At the ML-r²SCAN level, the Ta2V2ReSi(021) surface (space group Cmcm, #63) shows a F adsorption energy (r2SCAN) of -2.5 eV.
According to an ML model of the study of adsorption in HSE06+D4 (starting from r²SCAN's structures), the (01-12) surface of Sb2S3 (space group R-3m) has an adsorption energy of oxygen from HSE06 with the D4 dispersion correction of 1.8 eV.
According to an ML model of the study of adsorption in HSE06+D4 (starting from r²SCAN's structures), the AuPd2Ge(101) surface (space group Pnma, #62) has a HSE06-D4 adsorption energy of CO of -1.2 eV.
At the ML-r²SCAN level, the MoRu2(132) surface (space group Cmcm, #63) shows an OH adsorption energy (r2SCAN) of -1.1 eV.
At the ML-RPBE level, the Ca4Mg6In3SnPt2(20-1) surface (space group C2/c, #15) shows an E_ads of COOH (RPBE) of -1.4 eV.
At the ML model of the study of adsorption in HSE06 (starting from r²SCAN's structures) level, the Ba2RhPd(21-31) surface (space group R-3m, #166) shows a HSE06 adsorption energy of H of -0.7 eV.
According to ML-RPBE, the Ru2GeAs(131) surface (space group Pmc2_1, #26) has a RPBE-calculated carbon adsorption energy ΔE_C* of 2.5 eV.
According to ML-RPBE, the Mn2Co2Ni2SnCd(01-18) surface (space group R-3m, #166) has a RPBE-calculated carbon adsorption energy ΔE_C* of 1.6 eV.
According to ML-r²SCAN, the Nb5MoSb2(112) surface (space group P-4m2, #115) has a CO adsorption energy (r2SCAN) of -2.8 eV.
According to an ML model of the study of adsorption in HSE06+D4 (starting from r²SCAN's structures), the (001) surface of CoC3O3S (space group P-1) has an adsorption energy of nitrogen from HSE06 with the D4 dispersion correction of 2.0 eV.
At the ML model of the study of adsorption in HSE06+D4 (starting from r²SCAN's structures) level, the Ca3Ag20Ge3Au12(201) surface (space group P4/mmm, #123) shows an adsorption energy of hydrogen from HSE06 with the D4 dispersion correction of -0.3 eV.
According to ML-r²SCAN, the (110) surface of ZrFe (space group Pm-3m) has a H adsorption energy (r2SCAN) of -1.1 eV.
According to ML-RPBE, the (10-10) surface of LuTc2 (space group P63/mmc) has a RPBE-calculated nitrogen adsorption energy ΔE_N* of -1.6 eV.
According to an ML model of the study of adsorption in HSE06 (starting from r²SCAN's structures), the HfO2(111) surface (space group Pa-3, #205) has an OH adsorption energy (HSE06) of 1.8 eV.
At the ML-r²SCAN level, the Pu2Pt(100) surface (space group Pnma, #62) shows a H2O adsorption energy (r2SCAN) of -0.7 eV.
At the ML model of the study of adsorption in HSE06+D4 (starting from r²SCAN's structures) level, the LaVO4(211) surface (space group Pbcn, #60) shows a HSE06-D4 adsorption energy of CO of -0.5 eV.